tetragonal TlIO₄ (thallium periodate) in I4₁/a, at 300 K by ML-r²SCAN => lattice thermal conductivity along the c axis 0.65 W/(m·K)